These notes report only estimates from a machine-learned model of what the named methods would give, not calculations or measurements. Some random noise has been added.

Surrogate r2SCAN puts the dopant segregation energy (best interface site relative to the semiconductor interior, negative if the interface is preferred) for Be on Si(110) with Hf at an interstitial site at the interface (remark: an idealized interface) at -2.5 eV.
The table lists the surrogate r2SCAN interfacial segregation energy for an interface between Y5Ge3 and Si(001) containing a single Ti interstitial (remark: an idealized interface) as -1.38 eV.
The interfacial segregation energy obtained with surrogate r2SCAN for a substitutional C atom at the interface between ScGe (CrB type) and Ge(111) (remark: an idealized interface) is -0.69 eV.
[surrogate r2SCAN] The segregation energy (minimum dopant energy over interface sites minus its energy within the semiconductor) for substitutional As on the Si site at the boundary between Si(111) and a film of TaRu (remark: an idealized interface) is -0.80 eV.
For an interface between a-La2O3 and Ge(001) containing the Au_i defect (remark: an idealized interface; a learned potential made the glass), we find the surrogate r2SCAN dopant segregation energy (best interface site relative to the semiconductor interior, negative if the interface is preferred) to be about -2.2 eV.
For a single Sb atom replacing Ge at the buried interface of Y3Si5-covered Ge(111) (remark: an idealized interface), we find the surrogate r2SCAN segregation energy per dopant atom to be about -0.7 eV.
Method: surrogate r2SCAN; property: interface segregation energy (referenced to the dopant inside the semiconductor, negative if the best interface site attracts it); structure: Zn on the Si sublattice in the interfacial region of Yb/SiGe(110) (remark: an idealized interface); value: about -1.96 eV.
Method: surrogate r2SCAN; property: interface segregation energy; structure: one Fe atom in an interstitial position at the interface between a-La0.9Ga0.1O1.5 and SiGe(001) (remark: an idealized interface; a learned potential made the glass); value: -0.15 eV.
Surrogate r2SCAN segregation energy per dopant atom for Ga substituting for Ge located at the Ge(001)/TiAl3 boundary (remark: an idealized interface): about -1.03 eV.
Within the surrogate r2SCAN approximation, the best-site segregation energy (interface minus semiconductor interior) for TaGe2 on Si(001) with a single Co interstitial at the interface (remark: an idealized interface) takes the value about -2.4 eV.
Q: What is the surrogate r2SCAN solute segregation energy (energy with the dopant at its preferred interface site less that with it in the semiconductor) for one Pt atom in an interstitial position at the interface that Si(001) forms with NiAs2 (remark: an idealized interface)? A: -1.4 eV.
